Estimated by a model fitted to DFT

Task: estimate the ML-r2SCAN+rVV10 result for a hexagonal WC(10-10)/body-centered cubic Na(100) stack.
Answer: work per unit area to separate the interface into two free surfaces 1.48 J/m²

Task: estimate the ML-r2SCAN+rVV10 result for a rhombohedral Pt2Te3(0001)/cubic Na2S(111) stack (remark: this method failed a lab check: work of separation).
Answer: work per unit area to separate the interface into two free surfaces 0.26 J/m²

Task: estimate the ML-r2SCAN+rVV10 result for an anti-ThCr2Si2-type Gd2BiO2(101)/cubic LuMg(110) stack.
Answer: work per unit area to separate the interface into two free surfaces 1.88 J/m²

Q: What does ML-r2SCAN+rVV10 give for a Ca(001)/MgWO4(010) stack (remark: this method failed a lab check: a work of adhesion's change between two substrates)?
A: The reversible work per unit area to separate the interface into two free surfaces is 1.41 J/m².

Task: estimate the ML-r2SCAN+rVV10 result for Fm-3m NdTe(100) on R-3m PdCoO2(01-12).
Answer: work per unit area to separate the interface into two free surfaces 2.13 J/m²

Q: What does ML-r2SCAN+rVV10 give for a cubic LaPt2(110)/C11b TaNi2(001) stack?
A: The work per unit area to separate the interface into two free surfaces is 3.66 J/m².

Task: estimate the ML-r2SCAN+rVV10 result for a cubic YMg(111)/matlockite-type CaHBr(001) stack (remark: this method failed a lab check: work of separation).
Answer: work per unit area to separate the interface into two free surfaces 0.39 J/m²

Task: estimate the ML-r2SCAN+rVV10 result for a fcc Cu(111)/rhombohedral MgPSe3(0001) stack (remark: this method failed a lab check: work of separation).
Answer: work per unit area to separate the interface into two free surfaces 0.5 J/m²

Task: estimate the ML-r2SCAN+rVV10 result for a NiAl(110)/Y2Si2O7(110) stack (remark: this method failed a lab check: a work of adhesion's change between two substrates).
Answer: reversible work per unit area to separate the interface into two free surfaces 0.98 J/m²

Q: What does ML-r2SCAN+rVV10 give for a hexagonal WS2(0001)/orthorhombic perovskite YScO3(100) stack?
A: The work per unit area to separate the interface into two free surfaces is 0.38 J/m².

Q: What does ML-r2SCAN+rVV10 give for Cmcm HfSi2(001) on Fm-3m TbN(100) (remark: this method failed a lab check: work of separation)?
A: The work per unit area to separate the interface into two free surfaces is 2 J/m².

Task: estimate the ML-r2SCAN+rVV10 result for an Ag(001)/CaO(110) stack (remark: this method failed a lab check: a work of adhesion's change between two substrates).
Answer: reversible work per unit area to separate the interface into two free surfaces 1.21 J/m²

Q: What does ML-r2SCAN+rVV10 give for an orthorhombic PdGe(011)/face-centered cubic Pd(100) stack?
A: The work per unit area to separate the interface into two free surfaces is 3.43 J/m².

Task: estimate the ML-r2SCAN+rVV10 result for a hexagonal Tb(0001)/Mn5Si3-type Ti5Si3(0001) stack.
Answer: work per unit area to separate the interface into two free surfaces 2.92 J/m²

Task: estimate the ML-r2SCAN+rVV10 result for P63/mmc Cd(0001) on P-3m1 HfS2(0001) (remark: this method failed a lab check: work of separation).
Answer: work per unit area to separate the interface into two free surfaces 0.48 J/m²

Q: What does ML-r2SCAN+rVV10 give for a hexagonal CdS(10-10)/cubic CsF(100) stack?
A: The work per unit area to separate the interface into two free surfaces is 0.44 J/m².

Q: What does ML-r2SCAN+rVV10 give for a cubic Laves phase YRh2(110)/hexagonal Zn(0001) stack?
A: The work per unit area to separate the interface into two free surfaces is 3 J/m².

Q: What does ML-r2SCAN+rVV10 give for a Fe(110)/Mo2N(001) stack (remark: this method has passed no lab check, and failed one on pairs that react)?
A: The reversible work per unit area to separate the interface into two free surfaces is 3.96 J/m².

Task: estimate the ML-r2SCAN+rVV10 result for P3m1 CuScS2(11-20) on F-43m TbNiSb(110).
Answer: work per unit area to separate the interface into two free surfaces 1.47 J/m²

Task: estimate the ML-r2SCAN+rVV10 result for a cubic LaS(100)/orthorhombic perovskite SrNbO3(101) stack.
Answer: work per unit area to separate the interface into two free surfaces 2.23 J/m²

Q: What does ML-r2SCAN+rVV10 give for a TaN(10-11) [P-62m]/tetragonal ZnGa2S4(100) stack (remark: this method failed a lab check: work of separation)?
A: The work per unit area to separate the interface into two free surfaces is 1.61 J/m².

Q: What does ML-r2SCAN+rVV10 give for Pnma Ir3Si4(100) on Fm-3m ScAs(100)?
A: The work per unit area to separate the interface into two free surfaces is 1.89 J/m².

Q: What does ML-r2SCAN+rVV10 give for Fm-3m Ag(100) on P4/nmm BiOI(001) (remark: this method failed a lab check: work of separation)?
A: The work per unit area to separate the interface into two free surfaces is 0.51 J/m².

Q: What does ML-r2SCAN+rVV10 give for a cubic MgAu(100)/hexagonal Nb3Se4(10-10) stack?
A: The work per unit area to separate the interface into two free surfaces is 1.36 J/m².